Learned estimates of DFT results (not first-principles results)

ML-r²SCAN run on cubic Sn [Fd-3m], Al as a dilute alloying solute finished: dissolution energy from the elemental solute = 0.39 eV
ML-DD-RSH-CAM run on rhombohedral aluminum indium gallium oxide (Al₆InGa₉O₂₂) [R3m], O vacancy (remark: further charges may be stable) finished: donor level (1+/0) above Ev = 2.11 eV